Estimates, from a fitted model

Near room temperature, the ML-estimated melting point of LiBa4(AlN2)3 is 1810 K.
Near room temperature, the ML-estimated melting point of YbHfHgO4 is 1918 K.
Near room temperature, the ML-estimated melting point of Te3PbP is 921 K.